Machine-learning estimates, not calculations

At the estimated HSE06 level, Mg on Ga's site next to interstitial O in wurtzite GaN shows a pair binding energy at total charge +1 of 1.3 eV. According to estimated HSE06, P on N's site next to interstitial Cr in c-BN has a binding energy when E_F lies at mid-gap of 0.48 eV. According to ML-estimated HSE06, substitutional Na on the Hf sublattice beside substitutional Ag on the Hf sublattice in monoclinic HfO2 has a binding energy (positive if they attract) (Fermi level at the conduction band's bottom) of -1.49 eV. At the surrogate HSE06 level, the first-neighbour pair formed by Cl occupying one Te site and the Ga_Te substitutional defect in zinc-blende ZnTe shows a binding energy of the 0 complex of 0.69 eV. According to surrogate HSE06, a nearest-neighbor pair of a H interstitial and P on the O site in monoclinic ZrO2 has a binding energy, neutral complex from neutral partners of 3.65 eV. According to estimated r2SCAN, Nb migration by the interstitial mechanism in GaAs [F-43m] (zinc-blende, charge +1) has a hopping barrier for long-range diffusion of 1.48 eV. At the ML-estimated HSE06 level, Al-site As with an adjacent Al vacancy in the -3 charge state in Al2O3 [R-3c] (corundum) shows a rate-limiting migration barrier of 2.54 eV. At the ML-estimated HSE06 level, Ca substituting for Zr as a nearest neighbour of an extra K atom between lattice sites in HfZrO4 [Pc] (an ordered alloy) shows a pair binding energy for a Fermi level at the conduction band's bottom of 0.19 eV. According to surrogate HSE06, a nearest-neighbor pair of an extra, interstitial Fe atom and a Ca atom occupying a Si site in α-quartz SiO2 (remark: shallow levels aren't counted) has a ε(+1/0) above the valence band maximum of 2.45 eV. At the ML-HSE06 level, a nearest-neighbor pair of La substituting for Zr and F substituting for O in zircon (ZrSiO4) shows a charge-conserving binding energy for F_O(+1) + La_Zr(0) → F_O–La_Zr(+1) of 0.36 eV. At the surrogate HSE06 level, a nearest-neighbor pair of N substituting for Si and Mg substituting for Si in beta-Si3N4 (remark: shallow levels aren't counted) shows a location of ε(-3/-4) above the valence band edge of 4.58 eV. At the ML-r2SCAN level, mobile interstitial H in fcc Pt shows a diffusion barrier of 0.68 eV. At the estimated HSE06 level, a complex of substitutional bismuth on the silicon sublattice and interstitial nickel in zinc-blende SiGe (an ordered alloy) shows a defect-pair binding energy for Bi_Si(-1) + Ni_i(0) → Bi_Si–Ni_i(-1) of 0.19 eV. At the ML-predicted HSE06 level, migration of interstitial Pt in BeO [P63mc] (wurtzite, charge 0) shows a hopping barrier for long-range diffusion of 0.99 eV. According to surrogate HSE06, Sn on Ga's site next to interstitial Cu in monoclinic Ga2O3 has a Fermi-level-dependent binding energy at mid-gap of -0.37 eV. At the ML-r2SCAN level, Ta_Ga + V_Ga complex with charge -2 in GaSb [F-43m] (zinc-blende) shows a migration barrier of 1.8 eV. According to surrogate HSE06, the La_Ga-Sn_Ga pair in CuAu-type InGaAs2 (an ordered alloy) has a pair binding energy (La_Ga(0) + Sn_Ga(+1) → La_Ga–Sn_Ga(+1)) of -0.03 eV. At the ML-HSE06 level, Mg on C's site next to interstitial vanadium (V, which isn't a vacancy) in C [Fd-3m] shows an E_b (positive = bound) for Mg_C^0 + vanadium_i^+2 → (Mg_C-vanadium_i)^+2 of 3.91 eV. At the ML-HSE06 level, Al replacing a Sn atom next to Sc substituting for Sn in cassiterite (SnO2) (remark: shallow levels aren't counted) shows a ε(+1/0) − E_V of 0.45 eV. At the ML-estimated HSE06 level, a complex of substitutional Cl on the O sublattice and substitutional Mn on the Cu sublattice in Cu2O [Pn-3m] (remark: shallow levels aren't counted) shows a (+2/+1) level measured from the valence band maximum of 0.21 eV. According to ML-HSE06, one Li atom in an interstitial position directly beside a single Co interstitial in ceria (CeO2) [Fm-3m] has a fixed-charge binding energy for Co_i(+2) + Li_i(+1) → Co_i–Li_i(+3) of -0.02 eV. According to ML-HSE06, Mg on Ti's site next to S on O's site in rutile TiO2 [P42/mnm] (remark: shallow levels aren't counted) has an energy of the 0/-2 transition below the conduction band bottom of 1.7 eV. According to estimated r2SCAN, interstitial I atoms carrying total charge -1 in GeO2 [P3121] (α-quartz) has an activation energy for migration of 0.36 eV. According to ML-predicted HSE06, a Bi_Ge substitution next to a copper atom at an interstitial site in α-Ge has a binding energy (positive if they attract) (Bi_Ge(+1) + Cu_i(+1) → Bi_Ge–Cu_i(+2)) of -0.32 eV.